Surrogate-model predictions for known or invented materials:

- Ra2GaGeP (P21/m, #11): ML-DFT (r2SCAN) direction-averaged phonon thermal conductivity of the isotopically pure crystal at 300 K from the Boltzmann transport equation with r2SCAN 1.65 W/mK